Neural-network predictions (not simulated directly):

| Crystal | Symmetry | System | Functional | Heat-capacity-weighted anharmonic linewidth-to-frequency ratio in percent |
|---|---|---|---|---|
| Sr2CaTiO6 | P21/c | at 300 K | ML-r2SCAN | 4.58 |
| rhombohedral lithium hydrogen difluoride | R-3m | at 300 K | ML-r2SCAN | 6.49 |
| trigonal calcium bromide | P-3m1 | at 300 K | ML-r2SCAN+rVV10 | 2.27 |
| MnSeO4 | Cmcm | at 300 K | ML-r2SCAN+U | 2.64 |
| monoclinic SrZr(AsO4)2 | C2/m | at 300 K | ML-r2SCAN | 5.37 |
| orthorhombic Zn2CdMo3S12 | Pmma | at 300 K | ML-r2SCAN | 1.69 |
| orthorhombic LuBiTi2O7 | Ima2 | at 300 K | ML-r2SCAN+U | 5.67 |
| orthorhombic Ba2Nd2Mn4O11 | Cmmm | at 300 K | ML-r2SCAN+U | 2.29 |
| orthorhombic SrSnS3 | Pnma | at 300 K | ML-r2SCAN+rVV10 | 2.23 |
| tetragonal SrPt2S3 | P4_12_12 | at 300 K | ML-r2SCAN | 3.12 |
| monoclinic Cd2Sb3I | C2/c | at 300 K | ML-r2SCAN | 3.32 |
| orthorhombic Cu2CoBiO5 | Pnnm | at 300 K | ML-r2SCAN+U | 2.23 |